ML estimates for possibly hypothetical materials (not first-principles results):

| crystal | method | remark | electron barrier height [eV] |
|---|---|---|---|
| fcc silver(100)/Ba$_2$Rh$_2$O$_5$(100) (Ima2) Schottky contact | ML-r²SCAN+rVV10 with HSE06 band edges | this method failed a lab check | 0.86 |
| cubic ScPt(110)/rock-salt lithium fluoride (100) Schottky contact | ML-r²SCAN+rVV10 with HSE06 band edges | this method failed a lab check | 4.51 |
| anti-ThCr2Si2-type La$_2$BiO$_2$(101)/rhombohedral aluminum fluoride (11-20) Schottky contact | ML-r²SCAN+rVV10 with HSE06 band edges | this method failed a lab check | 2.01 |
| fcc palladium(111)/monoclinic calcium orthovanadate (100) Schottky contact | ML-r²SCAN+rVV10 with HSE06 band edges | this method failed a lab check | 1.37 |
| tetragonal titanium trialuminide (112)/rhombohedral barium hexafluorotitanate (11-20) Schottky contact | ML-r²SCAN+rVV10 with HSE06 band edges | this method failed a lab check | 0.54 |
| cubic YIr$_2$(100)/hexagonal SrAs(10-10) Schottky contact | ML-r²SCAN+rVV10 with HSE06 band edges | this method failed a lab check | 0.03 |
| body-centered tetragonal indium(001)/β-K$_2$SO$_4$(100) Schottky contact | ML-r²SCAN+rVV10 with HSE06 band edges | this method failed a lab check | 3.56 |
| Fm-3m CoSi2(111) on Pnma BaI2(001) | ML-r²SCAN+rVV10 with HSE06 band edges | this method failed a lab check | 2.24 |